Approximate values: calculated results with some random noise added.

In the approximate PBE0 description of La on Hf's site next to Ti on Hf's site in HfZrO4 (Pc, an ordered alloy), the E(2-/-) - E_VBM is about 4.02 eV.
In the approximate hybrid DFT (HSE06) description of the complex formed by carbon substituting for nitrogen and zirconium substituting for aluminum in wurtzite aluminium nitride (remark: at or just beyond a band edge in HSE06), the E(2-/-) - E_VBM is 5.8 eV.
The approximate DFT (r2SCAN) functional places the acceptor ionization energy (-/0) for the complex formed by an oxygen-site vacancy and an oxygen-site vacancy in α-quartz germanium oxide (P3121) at 3.87 eV.
At the approximate PBE0 level, the E(4+/6+) - E_VBM for the complex formed by lithium substituting for zinc and nitrogen substituting for oxygen in indium gallium zinc oxide (InGaZnO4) (P2/m, ordered alloy) (remark: the host may rearrange around Li_Zn–N_O(+6); Li_Zn–N_O(+6) may not be converged; Li_Zn–N_O(+4) has rearranged away from the named sites; Li_Zn–N_O(+4) may not be converged) is 0.8 eV.
Applied to Ge on C's site next to Ge on C's site in C (Fd-3m), approximate DFT (r2SCAN) gives the E(0/+) - E_VBM as 0.0 eV.
In the case of the complex formed by strontium substituting for hafnium and titanium substituting for hafnium in monoclinic hafnium dioxide (P21/c), the E(3-/2-) - E_VBM from approximate DFT (r2SCAN) is 3.27 eV.
With the approximate PBE0 functional, the E(4-/3-) - E_VBM for the complex formed by lithium substituting for beryllium and an oxygen-site vacancy in alpha-beryllium monoxide (remark: Li_Be–v_O(-3) is lower with its parts further apart; some electrons of Li_Be–v_O(-4) may be the host's own; Li_Be–v_O(-4) has rearranged away from the named sites; Li_Be–v_O(-4) may not be converged) works out to 10.0 eV.
Using approximate hybrid DFT (HSE06), we find that the acceptor ionization energy (-/0) for the complex formed by a zinc-site vacancy and a zinc-site vacancy in B4 zinc monoxide (remark: the host may rearrange around v_Zn–v_Zn(0); the host may rearrange around v_Zn–v_Zn(-1)) is about 0.90 eV.
For the complex formed by sulfur substituting for carbon and a hydrogen interstitial defect in 4H-carborundum (remark: S_C–H_i(+3) is lower with its parts further apart), we find the approximate hybrid DFT (HSE06) E(+/3+) - E_VBM to be about 0.66 eV.
Checked the approximate DFT (r2SCAN) E(-/+) - E_VBM for germanium substituting for aluminum in α-aluminium oxide (R-3c) and got about 4.7 eV.
According to approximate DFT (r2SCAN), the E(0/+) - E_VBM for the complex formed by a substitutional phosphorus dopant and a nickel interstitial defect in diamond cubic elemental silicon equals about 0.8 eV.
The table lists the approximate PBE0 E(-/2+) - E_VBM for N on O's site next to Si on Hf's site in HfZrO4 (Pc, an ordered alloy) as 2.04 eV.
The approximate hybrid DFT (HSE06) functional places the acceptor ionization energy (-/0) for N on O's site in α-Al2O3 (R-3c) at about 2.65 eV.
Going by approximate PBE0, the E(0/4+) - E_VBM for the complex formed by carbon substituting for oxygen and a copper interstitial defect in monoclinic hafnium dioxide (P21/c) (remark: the host may rearrange around C_O–Cu_i(+4); a level of C_O–Cu_i may be missing) should be about 3.13 eV.
What does approximate hybrid DFT (HSE06) give for the E(2-/-) - E_VBM of the complex formed by nitrogen substituting for sulfur and a tungsten-site vacancy in 2H-tungsten(IV) sulfide (P63/mmc)? about 0.74 eV.
